Ca3 Mo2 O14 Si4 in C2/c, No. 15; ML-r2SCAN+U; K_0: 114 GPa
La2ScPt16 in R3m; ML-r²SCAN; K_0: 205 GPa
Co4 Ga16 Si3 Sr1 Ti4 in P4mm, No. 99; ML-r²SCAN; K_0: 113 GPa
Mg14 Ni3 Sc19 Ti2 in Amm2, No. 38; ML-r²SCAN; K_0: 54 GPa
Ga1 La2 Pd2 in Immm, No. 71; ML-r²SCAN; K_0: 81 GPa
B1 Ga1 La1 Ni3 in P6/mmm, No. 191; ML-r²SCAN; K_0: 139 GPa
La8NiH4Pt24O3 in Ima2; ML-r²SCAN; K_0: 163 GPa
O14 P1 Ru2 Sb3 in P4/mmm, No. 123; ML-r²SCAN; K_0: 207 GPa